Surrogate-model predictions

## alpha-Ge, Li at an interstitial site adjacent to an extra Cl atom between lattice sites
ML-HSE06 results
defect-pair binding energy for Cl_i(0) + Li_i(+1) + e⁻ → Cl_i–Li_i(0): 0.46 eV

## m-ZrO2, complex of Sr at a site normally held by Zr and the Be_i defect at nearest-neighbour separation
ML-estimated HSE06 results
energy lowering upon pairing, Sr_Zr(-2) + Be_i(+2) → Sr_Zr–Be_i(0): 1.16 eV

## α-quartz SiO2 [P3221], Se_O substitutional defect and the K interstitial side by side
ML-HSE06 results
equilibrium binding energy at mid-gap: 0.11 eV

## zinc-blende GaAs, K_Ga-Ni_Ga pair
ML-estimated HSE06 results
binding energy of the complex formed via K_Ga(-2) + Ni_Ga(-1) → K_Ga–Ni_Ga(-3): -0.33 eV